Surrogate-model predictions

ML-r2SCAN+rVV10 run on P-3m1 TiSe2(0001) on Fm-3m Co2MnAl(100) finished: ideal work of separation = 1.75 J m⁻²